# Values estimated by a neural network for materials that may not exist (not calculations)

ML-DFT (r2SCAN) run on monoclinic Sc₃In₂Si₃Pd₅ [Pm, #6] finished: intrinsic resistivity at 300 K = 43.2 μΩ·cm
ML-DFT (r2SCAN) run on tetragonal Mg-Ir-In compound Mg₄IrIn [I4/mmm, #139] finished: G-modulus = 33.0 GPa
ML-DFT (r2SCAN) run on orthorhombic CuWB (copper tungsten boride) [Pmma, #51], (211) face finished: surface formation energy = 2.82 J m-2
ML-hybrid DFT (HSE06) run on tetragonal AgGa₃P₂Te₂ [P4̄m2, #115], (001) face, from the bulk band edges finished: ionisation energy = 4.31 eV
ML-r2SCAN+rVV10 run on orthorhombic C₁₃H₁₁OS₂ [Pca2₁, #29] finished: mh* = 6.9 m0
ML-HSE06 + SOC run on interface of Si₁₋ₓSnₓ (x = 0.25) with Zn₀.₃₁₂₅Cd₀.₆₂₅Mg₀.₀₆₂₅S, strained to Ge (110) (remark: this method failed a lab check) finished: conduction band offset Ec(Zn₀.₃₁₂₅Cd₀.₆₂₅Mg₀.₀₆₂₅S) − Ec(Si₀.₇₅Sn₀.₂₅) = -0.08 eV
ML-r2SCAN+rVV10 run on Fm-3m HgF2(100) on F-43m BAs(110) (remark: this method failed a lab check) finished: work of interfacial separation = 2.91 J m-2
ML-DFT (r2SCAN) run on Zr4Sc4GaAu [R-3m] finished: G-modulus = 41.3 GPa
ML-r2SCAN+rVV10 run on amorphous Ge₀.₂₇Si₀.₅₉As₀.₁₄ (remark: a learned potential made the glass) finished: density = 4.14 g/cm3
ML-r2SCAN, quasi-harmonic to first order run on LiZnP [P-43m] finished: r²SCAN orientation-averaged coefficient of linear thermal expansion at 300 K = 17.3 ×10⁻⁶ K⁻¹
ML-r2SCAN with HSE06's shift run on amorphous Sn₀.₃₈Te₀.₃₄Se₀.₂₈ (remark: a learned potential made the glass; this method failed a lab check) finished: estimated Tauc gap energy ET = 0.54 eV
ML-r2SCAN+rVV10 run on amorphous Hf₀.₆₇Ba₀.₃₃O₁.₆₇ (remark: a learned potential made the glass) finished: E_form = -3.61 eV atom⁻¹
ML-r2SCAN+rVV10 with HSE06 band edges run on P21/c MoO2(10-1) on P-43m Cu3TaS4(100) (remark: this method failed a lab check) finished: n-type Schottky barrier = 2.07 eV
ML-r2SCAN+rVV10 run on CuAlTe₂(110) (I4̄2d) on top of PbTiO₃(100) (P4mm) (remark: this method failed a lab check) finished: work of interfacial separation = 0.77 J m-2
ML-r2SCAN+rVV10 with HSE06 band edges run on P63/mmc CuS(0001) on I-42d SiO2(101) (remark: this method failed a lab check) finished: n-type Schottky barrier = 3.48 eV
ML-hybrid DFT (HSE06) run on monoclinic BiW₂SbO₉ [C2/c, #15] finished: estimated electronic band gap = 3.77 eV
ML-DFT (r2SCAN) run on rhombohedral Zn₃CdGe₄Te₄S₆ [R3̄, #148], (0001) face finished: ionisation energy = 5.73 eV
an ML model of a dielectric-dependent hybrid + SOC run on CaSnO3/K0.5Na0.5TaO3 on SrTiO3(001) (remark: this method failed a lab check) finished: valence band offset Ev(CaSnO₃) − Ev(K₀.₅Na₀.₅TaO₃) = -0.51 eV
ML-DFT (r2SCAN) run on V2AlC on AlGaN2(0001) finished: interface energy = -0.06 J m-2
ML-DFT (r2SCAN) run on orthorhombic magnesium metasilicate (MgSiO₃) [Pnma, #62], (001) face finished: ionisation energy = 6.93 eV
ML-DFT (r2SCAN) run on cubic Y₄MgNbNiIrRh₃ [F4̄3m, #216] finished: unscreened plasma frequency = 3.19 eV
ML-r2SCAN+U+rVV10 and HSE06 run on trigonal CsTlCrCl₆ (cesium thallium chromium chloride) [P312, #149] finished: electronic dielectric constant = 3.03
ML-DFT (PBEsol) run on LiCdN [R3m], (11-20) surface finished: electron work function = 3.87 eV
ML-DFT (r2SCAN) run on tetragonal Mo-Pt-Zn compound MoPt₂Zn [P4/mmm, #123], (101) face finished: surface formation energy = 2.17 J m-2